## indium arsenide/indium antimonide interface grown on GaAs(001)
ML-HSE06+SOC results
remark: this method failed a lab check
VBO (InAs − InSb): -1.07 eV

## Fm-3m SnF3(111) on I4/mmm Sm2O2Te(102), fit 2
ML-r2SCAN+rVV10 with HSE06 band edges results
remark: 4f levels left out
VBO (SnF3 − Sm2O2Te): -2.64 eV

## Er2Hf2O7 pyrochlore
ML-hybrid DFT (HSE06) results
remark: 4f levels left out
estimated energy gap: 4.69 eV

## Y4Te2H6PdO2 (space group P21/m)
ML-hybrid DFT (HSE06) results
optical dielectric constant: 8.02